{"formula": "La2MgRh4Ge3", "sg": "#115", "xc": "ML-r²SCAN", "visible light transmittance of a 10 nm film [%]": 25.7}
{"formula": "CuFe2", "sg": "#71", "xc": "ML-r²SCAN", "interband contribution to ε2 at 1.25 eV": 17.9}
{"formula": "YPtScSn", "sg": "Cmc21", "xc": "ML-r²SCAN", "Re εr at 633 nm wavelength": 3.5}
{"formula": "CoRh5", "sg": "Cmm2", "xc": "ML-r²SCAN", "lowest plasma frequency ωp [eV]": 3.84}
{"formula": "Cu2BeSiS4", "sg": "I-42m", "case": "neutral S vacancy, S-rich", "xc": "ML-r²SCAN", "unrelaxed formation energy E_f [eV]": 4.01}
{"formula": "Nb4Zn9W8Au", "sg": "P321", "xc": "ML-r²SCAN", "optical reflectivity R at 550 nm [%]": 56.0}
{"formula": "CaGa2", "sg": "#141", "xc": "ML-r²SCAN", "ρλ along the worst axis [×10⁻¹⁶ Ω m²]": 29.5}
{"formula": "Y4CuS2", "sg": "#63", "xc": "ML-r²SCAN", "elastic stiffness C11 [GPa]": 129}
{"formula": "Ga3NbSe3S", "sg": "#160", "xc": "ML-r²SCAN", "ionic part of the relative permittivity": 1.26}
{"formula": "BaPd6Ag6", "sg": "Immm", "xc": "ML-r²SCAN", "universal elastic anisotropy index": 0.63}
{"formula": "LaAu3Al3", "sg": "#59", "xc": "ML-r²SCAN", "product of bulk resistivity and mean free path (ρ0λ) along the optimal axis [×10⁻¹⁶ Ω m²]": 12.4}
{"formula": "Cu5TeS4", "sg": "#164", "xc": "ML-r2SCAN+rVV10", "DOS at EF [per eV per atom]": 0.453}
{"formula": "Nb2SnTe2O4", "sg": "#60", "xc": "ML-r²SCAN", "F_vib including zero-point energy at 50 K [meV atom⁻¹]": 49.0}
{"formula": "RaCaF4", "sg": "P1", "xc": "ML-HSE", "estimated Eg^dir (with SOC) [eV]": 8.09}
{"formula": "MgAu2Zn6", "sg": "#71", "xc": "ML-r²SCAN", "maximum plasma frequency [eV]": 7.91}
{"formula": "Bi2MnLiSe6", "sg": "#1", "xc": "ML-HSE", "optical polarizability [Å³ per formula unit]": 44.3}
{"formula": "Cs4Au6S5", "sg": "P31m", "xc": "ML-r2SCAN+rVV10", "F_vib including zero-point energy at 298 K [meV atom⁻¹]": -64}
{"formula": "BaGa2O(BO3)2", "sg": "#155", "xc": "ML-r²SCAN", "in-plane electron effective mass m*ab [m_e]": 0.53}
{"formula": "CaZnF4", "sg": "#62", "xc": "ML-r²SCAN", "energy separation to the next conduction band [eV]": 1.52}
{"formula": "In2Cu4Al3", "sg": "Cmce", "xc": "ML-r²SCAN", "unscreened plasma energy (minimum over polarisation directions) [eV]": 4.96}
{"formula": "C5H5MnN5O3", "sg": "#2", "xc": "ML-r2SCAN+rVV10", "Debye temperature [K]": 335}
{"formula": "Ba7Mg2BAs4N3", "sg": "#188", "xc": "ML-r²SCAN", "F_vib including zero-point energy at 600 K [meV atom⁻¹]": -168}
{"formula": "InAlAs2Se8", "sg": "#16", "xc": "ML-r2SCAN+rVV10 shifted to the HSE06 gap", "birefringence Δn at 589 nm": 0.233}
{"formula": "K2CdGeSeS3", "sg": "#8", "xc": "ML-r²SCAN", "hydrostatic d coefficient magnitude [pC/N]": 1.60}